These calculated values have been blurred a little, so none is exact.

For the hole barrier from the first layer into the second for Si0.09375Ge0.90625/MgS on Hg0.25Mg0.75S(110), the approximate HSE06+SOC value is about 3.42 eV.
The approximate dielectric-dependent hybrid+SOC functional places the hole barrier from the first layer into the second for KNbO3/Ba0.5Sr0.5HfO3 on BaSn0.5Ti0.5O3(001) at about 0.45 eV.
The short answer is that the approximate HSE06+SOC hole barrier from the first layer into the second for the Ge/AlAs0.5P0.4375Sb0.0625 interface grown on GaAs(110) is 1.33 eV.
For BaTiO3/Sr0.5Pb0.5Sn0.75Ti0.25O3 on Sr0.5Pb0.5Sn0.75Ti0.25O3(001), the approximate dielectric-dependent hybrid+SOC hole barrier from the first layer into the second is about -0.4 eV.
The predicted hole barrier from the first layer into the second for the InGaP (25% In)/AlGaAs (6.25% Al) interface grown on GaAs(001), using approximate HSE06+SOC, is about -0.34 eV.
In the case of the InAlAs (56.25% In)/Al0.375Ga0.625As0.3125Sb0.6875 interface grown on InP(001), the hole barrier from the first layer into the second from approximate HSE06+SOC is -0.69 eV.
The predicted hole barrier from the first layer into the second for the ZnSe/CdMgS (81.25% Cd) interface grown on GaAs(001), using approximate HSE06+SOC, is about 0.75 eV.
For the AlAsP (81.25% P)/GaAsP (37.5% P) interface grown on GaP(110), we find the approximate HSE06+SOC hole barrier from the first layer into the second to be -1.0 eV.
Here the hole barrier from the first layer into the second for the GaAsP (12.5% P)/InGaP (75% In) interface grown on GaAs(001) is given by approximate HSE06+SOC as 0.30 eV.
Question: For the Hg0.25Mg0.75S0.75Se0.25/GaAs interface grown on GaAs(110), what is the hole barrier from the first layer into the second in approximate HSE06+SOC? Answer: -1.54 eV.
The approximate HSE06+SOC result for the hole barrier from the first layer into the second of the AlGaP (50% Al)/AlGaAs (93.75% Al) interface grown on GaAs0.1875P0.8125(001) is about -0.4 eV.
Approximate HSE06+SOC | the GaAs/GaAsP (43.75% P) interface grown on GaAs(110) | hole barrier from the first layer into the second | 0.15 eV
